# A fitted model's guesses for real and hypothetical materials

Ta2GeC [P63/mmc], (10-13) surface; ML-DFT-r2SCAN; vacuum work function: 4.04 eV